Machine-learning estimates, not calculations

3C-SiC, substitutional arsenic impurity at the carbon site paired with a substitutional vanadium impurity at the carbon site by ML-estimated hybrid DFT (HSE06) (remark: shallow levels aren't counted) -> (0/+) defect level above the top of the valence band 2.2 eV
2H-MoS₂ (P6₃/mmc, #194), C_{S}–Mg_{Mo} complex by estimated hybrid DFT (HSE06) (remark: shallow levels aren't counted) -> acceptor ionization energy (−/0) 0.67 eV
cubic GaSb, Li_{Ga}–Cᵢ complex by ML-predicted hybrid DFT (HSE06) (remark: shallow levels aren't counted) -> (2−/0) defect level above the top of the valence band 0.56 eV
Si-I, zinc on a lattice site paired with the vanadium interstitial by ML-hybrid DFT (HSE06) (remark: shallow levels aren't counted) -> (0/+) defect level above the top of the valence band 0.44 eV
baddeleyite (ZrO₂), Sc_{Zr}–Niᵢ complex by surrogate hybrid DFT (HSE06) (remark: shallow levels aren't counted) -> (2−/−) defect level above the top of the valence band 5.2 eV
h-BN, Cl_{N}–O_{N} complex by ML-hybrid DFT (HSE06) (remark: shallow levels aren't counted) -> acceptor ionization energy (−/0) 4.6 eV
wurtzite ZnO (P63mc), Ag on Zn's site next to Te on O's site by estimated hybrid DFT (HSE06) (remark: shallow levels aren't counted) -> (3+/4+) defect level above the top of the valence band 0.09 eV
quartz (SiO₂) (P3₂21, #154), Al_{Si}–Li_{Si} complex by ML-predicted hybrid DFT (HSE06) (remark: shallow levels aren't counted) -> (4−/3−) defect level above the top of the valence band 5.43 eV
zinc-blende SiGe, S_{Ge}–Sb_{Ge} complex, an ordered alloy by ML-predicted hybrid DFT (HSE06) (remark: shallow levels aren't counted) -> (0/+) defect level above the top of the valence band 1.08 eV
zircon-type ZrSiO₄, As_{Zr}–Oᵢ complex by surrogate hybrid DFT (HSE06) (remark: shallow levels aren't counted) -> (3−/−) defect level above the top of the valence band 4.41 eV
bixbyite In₂O₃ (Ia3̄, #206), S_{O}–Si_{In} complex by estimated hybrid DFT (HSE06) (remark: shallow levels aren't counted) -> (3+/5+) defect level above the top of the valence band 0.81 eV
tetragonal HfSiO₄ (I4₁/amd, #141), Re_{Hf}–V_{Hf} complex by ML-hybrid DFT (HSE06) (remark: shallow levels aren't counted) -> (2−/−) defect level above the top of the valence band 2.68 eV
InGaZnO4 (P2/m), Be on In's site next to Y on Ga's site, an ordered alloy by ML-predicted hybrid DFT (HSE06) (remark: shallow levels aren't counted) -> (0/+) defect level above the top of the valence band 0.58 eV
zinc-blende ZnS (F-43m), As on Zn's site next to interstitial Zn by surrogate hybrid DFT (HSE06) (remark: shallow levels aren't counted) -> (2+/3+) defect level above the top of the valence band 0.8 eV
HfO2 (Pca21), C on O's site next to interstitial Li by ML-hybrid DFT (HSE06) (remark: shallow levels aren't counted) -> (+/3+) defect level above the top of the valence band 2.77 eV
beta-Si3N4 (P63/m), As on N's site next to Si on N's site by surrogate hybrid DFT (HSE06) (remark: shallow levels aren't counted) -> (+/2+) defect level above the top of the valence band 0.9 eV